Estimated by a model fitted to DFT

Q: What does ML-predicted r2SCAN+rVV10 give for a film of tetragonal TbAsO4(100) on cubic AgI(110)?
A: The work per unit area to separate the interface into two free surfaces is 0.47 J/m2.

Q: What does ML-predicted r2SCAN+rVV10 give for a film of tetragonal WSi2(001) on cubic ZrRu(110)?
A: The work per unit area to separate the interface into two free surfaces is 4.59 J/m2.

Q: What does ML-predicted r2SCAN+rVV10 give for a film of hexagonal Pd2Ge(11-21) on orthorhombic Cu2SnTe3(010)?
A: The work per unit area to separate the interface into two free surfaces is 1.01 J/m2.

Task: estimate the ML-predicted r2SCAN+rVV10 result for P63mc CdSe(11-20) on Fm-3m PbTe(100).
Answer: work per unit area to separate the interface into two free surfaces 0.29 J/m2

Q: What does ML-predicted r2SCAN+rVV10 give for a film of cubic HfC(100) on cubic Li(100)?
A: The work per unit area to separate the interface into two free surfaces is 1.53 J/m2.

Task: estimate the ML-predicted r2SCAN+rVV10 result for a film of cubic MgPd(111) on hexagonal TaB2(10-11).
Answer: work per unit area to separate the interface into two free surfaces 2.58 J/m2

Q: What does ML-predicted r2SCAN+rVV10 give for a film of cubic Ag(100) on trigonal Ge2As2Te5(0001) (remark: this method failed a lab check: work of separation)?
A: The work per unit area to separate the interface into two free surfaces is 1 J/m2.

Task: estimate the ML-predicted r2SCAN+rVV10 result for P42/mnm RuO2(110) on Pm-3m Ni3Si(110).
Answer: work per unit area to separate the interface into two free surfaces 2.71 J/m2